Machine-learning estimates (not calculations):

When Ga and W on each other's sites in W5Ga3 (I4/mcm) (charge: 0) is calculated with ML-DFT (r2SCAN), the formation energy of a close antisite pair is 1.46 eV.